Machine-learning estimates, not calculations

| Crystal | Method | Remark | Work per unit area to separate the interface into two free surfaces [J/m^2] |
|---|---|---|---|
| Ge(100) with a Cr3C2(001) overlayer | estimated r2SCAN+rVV10 | this method failed a lab check: work of separation | 2.76 |
| InGaAs2(100) [zincblende (110)] with an Os(0001) overlayer | estimated r2SCAN+rVV10 | this method failed a lab check: work of separation | 2.67 |
| TaS2(0001) with a TiAlN2(001) [rock salt (100)] overlayer | estimated r2SCAN+rVV10 | - | 2.32 |
| CoPt(100) with a ZrSi2(001) overlayer | estimated r2SCAN+rVV10 | - | 4.04 |
| Na4OI2(001) with a Ti3AlC(100) overlayer | estimated r2SCAN+rVV10 | this method failed a lab check: work of separation | 0.42 |
| P-6m2 MoP(10-10) on I4/mcm Ba3SiO5(001) | estimated r2SCAN+rVV10 | this method failed a lab check: work of separation | 1.46 |
| Pnnm NiSb2(010) on P6/mmm Li3N(10-10) | estimated r2SCAN+rVV10 | this method failed a lab check: work of separation | 0.79 |
| P4/mcc NbTe4(100) on Fm-3m Co(111) | estimated r2SCAN+rVV10 | - | 1.51 |
| ThIr5(10-10) with a Sn(101) overlayer | estimated r2SCAN+rVV10 | - | 3.09 |
| Te(10-10) with a Pb(111) overlayer | estimated r2SCAN+rVV10 | this method failed a lab check: work of separation | 0.53 |
| CoGa(111) with a LuMg(111) overlayer | estimated r2SCAN+rVV10 | - | 3.86 |
| AlF3(10-14) with a Mo3Si(100) overlayer | estimated r2SCAN+rVV10 | this method failed a lab check: work of separation | 0.69 |